Learned estimates of DFT results for possibly hypothetical materials (not calculations):

the Mo(110)/K-terminated KMgF3(001) (cubic perovskite structure) interface was studied in ML-r2SCAN+rVV10, where its spacing equals 3.3 Å.
InAlCO (space group P63mc) was studied in ML-r2SCAN, where its electron polaron mass equals 0.21 m_e.
Within ML-r2SCAN, trigonal Ca2YCuSn6Rh4 (space group P-3m1, trigonal) is found to have a reflectance (dip in reflectance) of 41 %.
triclinic C10H13N3O6 (space group P1, triclinic) was studied in ML-r2SCAN+rVV10 shifted to the HSE06 gap, where its birefringence at long wavelengths equals 0.3.